According to ML-HSE06 hybrid DFT, the (110) surface of Mg4O3Se in I-42m (from the bulk band edges) has an ionization energy of 6.23 eV.

At the ML-r2SCAN+rVV10 level, Fm-3m KBr(100) on Fm-3m NiSi2(111) (remark: this method failed a lab check) shows a work of separation of 0.32 J/m².

According to ML-r2SCAN+rVV10, averaged at 300 K, GaIn₃O₆ in No. 148 has a mean hole mass of 4.1 mₑ.

According to ML-HSE06 hybrid DFT, the (131) Mg₆SeS₅ surface in No. 12 (from the bulk band edges) has an ionization energy of 5.79 eV.

At the ML-r2SCAN with HSE06 band edges level, a S-on-Mg antisite in MgLi₂SiS₄ in No. 33 (remark: further charges may be stable) shows a transition level above valence band (0/-1) of 2.31 eV.

At the ML-HSE06 hybrid DFT level, Ba3CaSe4 in Cmmm shows a predicted band gap of 2.72 eV.

According to ML-r2SCAN+rVV10, C₅H₁₀CuO₆ in No. 4 has a hole mass of 13.3 m_e.

At the ML-r2SCAN meta-GGA level, Ni₂CoFeN₂ in No. 123 shows a plasma frequency of 3.17 eV.